Crystal; Method; Interface dipole Δ [eV]
BN(100) [F-43m] on ZrO2(001) [P4_2/nmc]; ML-r²SCAN+rVV10; 1.0